# ML estimates for possibly hypothetical materials (not simulated directly)

Task: estimate the ML-r2SCAN+rVV10 result for the ZrVS4 homobilayer (remark: this method failed a lab check).
Answer: work of separation W_sep 0.318 J/m²